{"formula": "MgCdS2", "sg": "I-42d", "case": "at 300 K", "xc": "ML-r²SCAN+rVV10", "isotopically pure lattice thermal conductivity [W/(m K)]": 7.9}
{"formula": "monoclinic MnO12Ti5", "sg": "C2/m, monoclinic", "xc": "ML-DFT-HSE06", "predicted band gap [eV]": 3.05}
{"formula": "AlGaAs (Al content 62.5%)/InAlP (In content 62.5%) interface grown on InP(001)", "xc": "ML-HSE06 with spin–orbit coupling", "remark": "this method failed a lab check", "hole barrier from the first layer into the second [eV]": 0.35}
{"formula": "PbSn0.5Ti0.5O3/SrZrO3 on CaHfO3(001)", "xc": "an ML model of a dielectric-dependent hybrid with spin–orbit coupling", "remark": "this method failed a lab check", "electron barrier from the first layer into the second [eV]": 1.59}